{"compound": "Cmcm NbB(001) on P63/mmc Lu(10-10)", "method": "ML-r²SCAN+rVV10", "remark": "this method failed a lab check", "ideal work of separation (W_sep) [J/m²]": 3.54}
{"compound": "Ti14C13Bi", "space_group": "R3m, No. 160", "method": "ML-r²SCAN", "G-modulus [GPa]": 156}